Machine-learning estimates, not calculations

Im-3m Mo (100)/P4/nmm BiOBr (001) was studied in ML-r²SCAN+rVV10 (remark: this method failed a lab check: work of separation), where its work of separation equals 0.78 J/m².